formula & space group & system & method & remark & result \\
\hline
La11GdGa20O48 & F222 & - & ML-HSE06 & - & predicted band gap 4.83 eV \\
Rb2PaNpO6 & P4/mmm & - & ML-r2SCAN and HSE06 & - & electronic permittivity 4.07 \\
La4Al8Ge3C8 & Imm2 & (1 0 0)-oriented surface & ML-r²SCAN & - & work function 3.72 eV \\
amorphous Si54Al24Y22 oxynitride with 43% N & - & - & ML-r²SCAN & a learned potential made the glass & static dielectric constant 10.4 \\
a-Ge0.28Te0.12Se0.32S0.28 & - & - & ML-r2SCAN+rVV10 & a learned potential made the glass & formation energy -0.18 eV/atom \\
a-Ag0.23Se0.77 & - & - & ML-r2SCAN+rVV10 & a learned potential made the glass & density 5.57 g/cm³ \\
Ca5FeSi6O18 & P21 & - & ML-r2SCAN+U and HSE06 & - & electronic permittivity 2.71 \\
a-Ga0.09Ge0.16As0.18Se0.57 & - & - & ML-r2SCAN+D3 & a learned potential made the glass & predicted gap without tail states 1.66 eV \\
La3AlO6 & R-3 & - & ML-HSE06 & - & predicted band gap 5.45 eV \\
PdF2-type ZnF2 & - & - & ML-PBE0 & without LO-TO splitting & highest zone-center phonon 464 cm⁻¹ \\
TiMo7 & Im-3m & (211) surface & ML-r²SCAN & - & work function 3.98 eV \\
Ga3Ni4Ge9Pt8 & P4122 & neutral vacancy on the nickel sublattice, Ni-rich regime & ML-r²SCAN & - & formation energy 0.84 eV \\